Cd₀.₂₅Mg₀.₇₅S₀.₅₆₂₅Te₀.₄₃₇₅/In₀.₅Al₀.₃₇₅Ga₀.₁₂₅As interface, (001) orientation, at the in-plane lattice constant of CdTe by ML-HSE06 + SOC (remark: this method failed a lab check) -> valence band discontinuity ΔE_v (positive if higher in Cd₀.₂₅Mg₀.₇₅S₀.₅₆₂₅Te₀.₄₃₇₅) -0.81 eV
NbPdTe₅ bilayer by ML-r2SCAN+rVV10 (remark: this method failed a lab check) -> work of separation W_sep 0.357 J/m2
amorphous W₃₆Sb₂₃Te₄₁ (at.%) by ML-r2SCAN with HSE06's shift (remark: a learned potential made the glass; this method failed a lab check) -> estimated optical band gap (Tauc) 1.35 eV
ZnGa₄As₄S (R3m), vanadium at the Zn position by ML-HSE06 hybrid DFT (remark: further charges may be stable) -> trap level E_t − E_v (+1/0) 0.31 eV
Th₃Tl₂Hg₄Pb₃S₁₂ (P1̄) by ML-HSE06 hybrid DFT -> estimated energy band gap 1.98 eV
InBi₃Mo₈C₂ (I4/mmm) by ML-r2SCAN meta-GGA -> plasma frequency ω_p 3.48 eV
P4/nmm AgLaOS(001) on P6/mmm NdGa2(10-12) by ML-r2SCAN+rVV10 (remark: this method failed a lab check) -> W_sep 2.35 J/m2
bcc chromium, Au as a dilute alloying solute by ML-r2SCAN meta-GGA -> ΔH_sol (elemental solute reference) 1.01 eV